Rough figures, taken from calculations and perturbed at random.

Applied to vacancy-assisted diffusion of substitutional gallium on aluminum sites in zinc-blende aluminum arsenide (charge state -3), approximate HSE gives the highest saddle-point energy for solute jumps as about 1.67 eV.
Result for vacancy-assisted diffusion of substitutional lanthanum on germanium sites in rutile germania (charge state -5), approximate r²SCAN level, highest saddle-point energy for solute jumps: about 1.4 eV.
For vacancy-assisted diffusion of substitutional boron on germanium sites in diamond-cubic germanium (charge state -2, unpaired electrons: 1) (remark: The search reached its limit of time before it had tried every likely hop, so a lower path is likelier than usual; At the lowest form or the saddle a carrier is only weakly bound, and spreads over much of the supercell), approximate r²SCAN gives the highest saddle-point energy for solute jumps as 1.6 eV.
With the approximate HSE functional, the highest saddle-point energy for solute jumps for vacancy-assisted diffusion of substitutional phosphorus on arsenic sites in zinc-blende gallium(III) arsenide (charge state +1) works out to 2.8 eV.
For a system consisting of S migration by the vacancy mechanism in AlAs (F-43m, zinc-blende, on As's site, paired with a vacancy of As, charge +2) (remark: The guest and the vacancy have formal charges of one sign, so they may repel, and be kept together only by the definition), the approximate HSE highest saddle-point energy for solute jumps is about 2.37 eV.
Modelling vacancy-assisted diffusion of substitutional nitrogen on carbon sites in 4H-silicon carbide (charge state -1) with approximate r²SCAN, one finds that the highest saddle-point energy for solute jumps is about 3.7 eV.
In the case of vacancy-assisted diffusion of substitutional lanthanum on hafnium sites in monoclinic hafnia (charge state -5), the highest saddle-point energy for solute jumps from approximate r²SCAN is about 3.1 eV.
What does approximate r²SCAN give for the highest saddle-point energy for solute jumps of Pd migration by the vacancy mechanism in Cu (Fm-3m, fcc, on Cu's site, paired with a vacancy of Cu)? about 0.78 eV.
Here the highest saddle-point energy for solute jumps for Al migration by the vacancy mechanism in W (Im-3m, bcc, on W's site, paired with a vacancy of W) is given by approximate r²SCAN as 0.30 eV.
Based on approximate HSE, the highest saddle-point energy for solute jumps for vacancy-assisted diffusion of substitutional selenium on arsenic sites in zinc-blende aluminum arsenide (charge state +2) (remark: The guest and the vacancy have formal charges of one sign, so they may repel, and be kept together only by the definition) is estimated at 2.64 eV.
Using approximate r²SCAN, we find that the highest saddle-point energy for solute jumps for vacancy-assisted diffusion of substitutional carbon on nitrogen sites in zinc-blende boron nitride (charge state 0) is 6.88 eV.
The approximate r²SCAN number for the highest saddle-point energy for solute jumps of vacancy-assisted diffusion of substitutional nitrogen on sulfur sites in bulk 2H-molybdenum disulphide (charge state +1) (remark: In r2SCAN, at the highest saddle, a mostly empty level lies below the host's valence edge, so the defect may not quite hold this charge there) is 3.2 eV.
The approximate r²SCAN functional places the highest saddle-point energy for solute jumps for vacancy-assisted diffusion of substitutional arsenic on nitrogen sites in wurtzite gallium(III) nitride (charge state +1) at about 3.7 eV.
Question: For S migration by the vacancy mechanism in Si3N4 (P63/m, β-phase, on N's site, paired with a vacancy of N, charge +2), what is the highest saddle-point energy for solute jumps in approximate r²SCAN? Answer: about 5.44 eV.
As for vacancy-assisted diffusion of substitutional iron on boron sites in zinc-blende boron arsenide (charge state -3, unpaired electrons: 1) (remark: If the spin changes on the way, to 3 unpaired electrons, the barrier in r2SCAN could be as low as 2.51 eV; In HSE06 the form with 3 unpaired electrons is 0.38 eV lower, and its own barrier is 2.86 eV; In r2SCAN, in the smaller cell, this record's own spin lies at only 2.30 eV at the highest saddle of the path with 3 unpaired electrons), the highest saddle-point energy for solute jumps with approximate r²SCAN comes out at about 1.63 eV.
